Values estimated by a neural network for known or invented materials (not simulated directly)

Calculations on Mg2HfVO6 (space group Pm) with ML-r2SCAN+U yield a shear elastic modulus of 81 GPa.
Calculations on NbAuSn (space group F-43m) with ML-DFT-r2SCAN yield a shear elastic modulus of 39 GPa.
With ML-DFT-r2SCAN, we obtain for NdIn9Ir2PtRh (space group Pmmm) a shear elastic modulus of 45 GPa.
With ML-DFT-r2SCAN, we obtain for lanthanum antimonide (La3Sb) (space group P42/n) a shear elastic modulus of 20 GPa.
With ML-DFT-r2SCAN, we obtain for intermetallic ScRhAl2 (space group Pnma) a shear elastic modulus of 56 GPa.
With ML-DFT-r2SCAN, we obtain for LaCuGeO (space group P4/nmm) a shear elastic modulus of 42 GPa.
Calculations on strontium sulphate (space group I-4) with ML-r2SCAN+rVV10 yield a shear elastic modulus of 20 GPa.
Calculations on Ag4TeO4 (space group I-42m) with ML-DFT-r2SCAN yield a shear elastic modulus of 10 GPa.